Estimates, from a fitted model

Update: CsO3 (I4/mcm) ML-estimated lattice constant a is 6.42 ångströms. Update: Ca2PbPt2 (P4/mbm) ML-estimated lattice constant a is 7.31 ångströms. Update: Y10Cd2.39Ir1.61 (P63/mmc) ML-estimated lattice constant a is 11.55 ångströms.